Machine-learning estimates, not calculations

When the +3 state of Cr_int in HfZrO4 (ordered ferroelectric) is calculated with estimated r2SCAN, the migration energy is 2.65 eV.
We ran ML-predicted r2SCAN on the Ta interstitial [0] in YOF (space group R-3m) (rhombohedral) and found that its migration enthalpy is 1.66 eV.
When Br on Si's site next to interstitial vanadium (V, which isn't a vacancy) in 4H-SiC (space group P63mc) is calculated with ML-predicted HSE06 (remark: shallow levels aren't counted), the (+/0) donor level above the valence band is 1.92 eV.
We ran ML-HSE06 on the 1NN complex of an interstitial Li atom with F substituting for As in zinc-blende GaAs (remark: shallow levels aren't counted) and found that its +1/-1 level, VBM-referenced is 0.88 eV.
We ran surrogate r2SCAN on migration of interstitial Al in ZrO2 (space group P42/nmc) (tetragonal, charge +3) and found that its energy barrier for diffusion (excluding formation) is 2.11 eV.
When a Ca_Sn substitution paired with Sc in place of one Sn atom in rutile SnO2 is calculated with ML-estimated HSE06, the energy lowering upon pairing, Ca_Sn(0) + Sc_Sn(0) → Ca_Sn–Sc_Sn(0) is 1.28 eV.
When the Ge_Si-Pt_Si complex in silicon is calculated with ML-estimated HSE06, the binding energy (positive if they attract) (Ge_Si(0) + Pt_Si(0) → Ge_Si–Pt_Si(0)) is 0.1 eV.
We ran ML-HSE06 on P on N's site next to Sn on Al's site in wurtzite AlN and found that its binding energy (positive if they attract) (P_N(+1) + Sn_Al(+1) → P_N–Sn_Al(+2)) is -0.37 eV.
When Sc_i [+1] in InGaZnO4 (space group P2/m) (ordered crystalline) is calculated with ML-r2SCAN, the diffusion barrier is 1 eV.
When the W_Si-V_Si pair in fluorite-type CoSi2 is calculated with ML-predicted r2SCAN, the diffusion barrier is 2.25 eV.
When Lu on Zr's site next to interstitial vanadium (V, which isn't a vacancy) in ZrSiO4 (space group I41/amd) is calculated with ML-HSE06 hybrid DFT, the binding energy Eb (Fermi level at the valence band maximum, > 0 is attractive) is 1.08 eV.
When a complex of one Fe atom in place of a host Ga atom and substitutional Y on the Ga site at nearest-neighbour separation in wurtzite GaN (space group P63mc) is calculated with ML-estimated HSE06 (remark: shallow levels aren't counted), the location of ε(+1/0) above the valence band edge is 0.06 eV.
We ran ML-estimated HSE06 on a complex of a F_i interstitial and a Fe_i interstitial in α-Al2O3 (remark: shallow levels aren't counted) and found that its location of ε(0/-1) above the valence band edge is 5.45 eV.
When a nearest-neighbor pair of a Li atom at an interstitial site and Ta at an Y site in cubic Y2O3 (space group Ia-3) is calculated with ML-HSE06, the binding energy (positive if they attract) (Ta_Y(0) + Li_i(+1) → Ta_Y–Li_i(+1)) is 0.36 eV.
We ran surrogate HSE06 on Cd-site Ti with an adjacent Cd vacancy, q = 0 in CdTe (space group F-43m) (zinc-blende) and found that its rate-limiting migration barrier is 1.42 eV.
When a complex of Zn substituting for Ga and a K_i interstitial in zinc-blende GaP is calculated with estimated HSE06, the binding energy in the neutral charge state is 2.74 eV.
We ran ML-predicted HSE06 on Pd on C's site next to a vacancy of C in diamond and found that its binding energy of the complex formed via Pd_C(0) + v_C(0) → Pd_C–v_C(0) is 8.91 eV.
When Fe on B's site next to interstitial Cr in h-BN (space group P63/mmc) is calculated with ML-HSE06, the binding energy with the Fermi level at mid-gap is 2.39 eV.
When a nearest-neighbor pair of interstitial N and B replacing an As atom in cubic BAs (space group F-43m) is calculated with ML-estimated HSE06 (remark: shallow levels aren't counted), the transition level below conduction band (+1/0) is 1.64 eV.
When La on the Si site next to substitutional La on the Si sublattice in beta-Si3N4 is calculated with ML-estimated HSE06 (remark: shallow levels aren't counted), the CBM-referenced depth of ε(-1/-2) is 3.67 eV.
We ran estimated HSE06 on a nearest-neighbor pair of Re at a W site and Mg on the W site in 2H-WSe2 and found that its reaction energy gain for Mg_W(-1) + Re_W(+1) → Mg_W–Re_W(0) is 0.65 eV.
When La on the Ce sublattice and the H interstitial side by side in fluorite CeO2 is calculated with estimated HSE06, the binding energy when E_F lies at mid-gap is 0.4 eV.
We ran estimated r2SCAN on interstitial Zr diffusion in LiTaO3 (space group R3c) (rhombohedral, charge +2) and found that its migration barrier is 2.25 eV.
When a single As atom replacing Sc next to the Zr_Sc substitutional defect in C-type Sc2O3 is calculated with surrogate HSE06, the charge-neutral pair binding energy is 0.98 eV.
We ran ML-HSE06 on the N_O-Nb_Si complex in α-quartz SiO2 and found that its binding energy of the pair in charge state +2 is -1 eV.
When a nearest-neighbor pair of Hf at a Ga site and Ag on the Ga site in β-Ga2O3 is calculated with ML-estimated HSE06, the energy lowering upon pairing, Ag_Ga(+1) + Hf_Ga(+1) → Ag_Ga–Hf_Ga(+2) is -0.2 eV.
We ran ML-HSE06 on the first-neighbour pair formed by an extra Cr atom between lattice sites and substitutional In on the Zn site in wurtzite ZnO and found that its binding energy (positive if they attract) (In_Zn(+1) + Cr_i(+3) → In_Zn–Cr_i(+4)) is -1.59 eV.
We ran ML-predicted HSE06 on a beryllium atom at an interstitial site beside substitutional fluorine on the arsenic sublattice in zinc-blende AlAs (space group F-43m) and found that its pair binding energy for a Fermi level at the valence band's top is -0.76 eV.
We ran surrogate HSE06 on Ti on the Hf site next to substitutional Zn on the Si sublattice in hafnon, HfSiO4 (remark: shallow levels aren't counted) and found that its E_C − ε(+1/0) is 6.75 eV.
We ran ML-HSE06 on an extra Co atom between lattice sites and the Lu_Hf substitutional defect side by side in HfO2 (space group Pca21) and found that its charge-conserving binding energy for Lu_Hf(-1) + Co_i(-1) → Lu_Hf–Co_i(-2) is 0.11 eV.
We ran ML-predicted HSE06 on substitutional C on the F site directly beside substitutional Ni on the Ca site in fluorite CaF2 and found that its binding energy, neutral complex from neutral partners is 2.39 eV.
When a complex of N at a S site and a H atom at an interstitial site in zinc-blende ZnS (space group F-43m) is calculated with ML-estimated HSE06, the binding energy in the neutral charge state is 4.59 eV.